Machine-learning estimates, not calculations

tetragonal PbTiO$_3$(210) covered by TiAlN$_2$(110) [rock salt (100)] by ML-estimated r2SCAN+rVV10 (remark: this method failed a lab check: work of separation) → ideal work of separation 2.28 J m-2
TaON(111) covered by Ir$_2$Si(100) by ML-estimated r2SCAN+rVV10 (remark: this method failed a lab check: work of separation) → ideal work of separation 2.01 J m-2
Pbcn FeAl3Si2(001) on Fm-3m LiF(100) by ML-estimated r2SCAN+rVV10 (remark: this method failed a lab check: work of separation) → ideal work of separation 0.58 J m-2
hexagonal MoTe$_2$(0001) covered by LiTl(110) by ML-estimated r2SCAN+rVV10 (remark: this method failed a lab check: work of separation) → ideal work of separation 0.53 J m-2
B-terminated NbB$_2$(0001)/Na(110) interface by ML-estimated r2SCAN+rVV10 (remark: this method has passed no lab check, and failed one on pairs that react) → ideal work of separation 1.94 J m-2
CdTe(111)B covered by YB$_2$(10$\bar{1}$1) by ML-estimated r2SCAN+rVV10 (remark: this method failed a lab check: work of separation) → ideal work of separation 1.42 J m-2
Bi$_2$O$_3$(010) covered by WSe$_2$(0001) by ML-estimated r2SCAN+rVV10 → ideal work of separation 0.24 J m-2
CaWO$_4$(112)/Al(001) interface by ML-estimated r2SCAN+rVV10 (remark: this method failed a lab check: a work of adhesion's change between two substrates) → ideal work of separation 0.62 J m-2